Estimated by a model fitted to DFT

## silicon-I, V$_{\mathrm{Si}}$–Cr$_{\mathrm{i}}$ pair
ML-estimated HSE results
association energy (positive means attraction) for neutral defects: 2.87 eV

## m-hafnium oxide, Be$_{\mathrm{Hf}}$–V$_{\mathrm{Hf}}$ pair
ML-estimated HSE results
association energy (positive means attraction) for neutral defects: 1.62 eV

## β-Ga2O3 (C2/m), interstitial Cr next to interstitial O
estimated HSE results
association energy (positive means attraction) for Fermi level at the host's own trapped hole's level: -0.96 eV

## zinc-blende SiGe (F-43m), interstitial C next to interstitial Ni, an ordered alloy
ML-HSE results
association energy (positive means attraction) for (C$_{\mathrm{i}}$-Ni$_{\mathrm{i}}$)$^{2-}$ from C$_{\mathrm{i}}^{2-}$ + Ni$_{\mathrm{i}}^{0}$: 0.81 eV

## cubic indium phosphide (F$\bar{4}$3m), Y$_{\mathrm{In}}$–V$_{\mathrm{P}}$ pair
surrogate HSE results
association energy (positive means attraction) for (Y$_{\mathrm{In}}$-V$_{\mathrm{P}}$)$^{-}$ from Y$_{\mathrm{In}}^{0}$ + V$_{\mathrm{P}}^{-}$: 0.31 eV

## β-silicon nitride, Li$_{\mathrm{Si}}$–Sn$_{\mathrm{Si}}$ pair
surrogate HSE results
association energy (positive means attraction) for neutral defects: 0.42 eV

## bixbyite indium oxide, C$_{\mathrm{In}}$–La$_{\mathrm{In}}$ pair
ML-predicted HSE results
association energy (positive means attraction) for E$_{F}$ at midgap: 0.72 eV

## ZB gallium arsenide, Cu$_{\mathrm{Ga}}$–La$_{\mathrm{Ga}}$ pair
ML-HSE results
association energy (positive means attraction) for neutral defects: 0.25 eV